Learned estimates of DFT results.

formula	symmetry	case	method	remark	result
crystalline Zr3Nb on amorphous hafnium silicate, with 4.5 interfacial O atoms per nm²	-	-	ML-DFT-r2SCAN	a learned potential made the glass; this method failed a lab check	effective workfunction Φ_eff 3.96 eV
La2Ni3 on AlGaN2(000-1)	-	-	ML-DFT-r2SCAN	-	interfacial energy γ 0.23 J/m2
CuPd (110)–barium fluoride (110) interface	-	-	ML-r2SCAN+rVV10	this method failed a lab check	W_sep 0.50 J/m2
amorphous SiO2-GeO2-MgO (26 mol% GeO2 and 10 mol% MgO, balance SiO2)	-	-	ML-r2SCAN+rVV10	a learned potential made the glass	elastic modulus 63 GPa
AcIn3N4	P2/c	(010) slab, from the bulk band edges	ML-DFT-r2SCAN	-	E_vac − E_VBM 4.04 eV
Ti2RuO	P21/m	-	ML-DFT-r2SCAN	-	B0 207 GPa
ordered BeSe0.5S0.5	Pna21	F_S center	an ML model of the study of a defect (r2SCAN, against HSE06's band edges, with one trapped carrier's self-interaction removed)	further charges may be stable	E_form (mid-gap Fermi level, growth conditions favoring the defect) 1.81 eV
Sm2Pd2Cu	P4/mbm	-	ML-DFT-r2SCAN	-	ρ(300 K) 38.7 μΩ-cm